Crystal	Space group	Method	Ionization potential [eV]
SnGa4As2Te(103) surface	I-42m	ML-r2SCAN+rVV10	4.88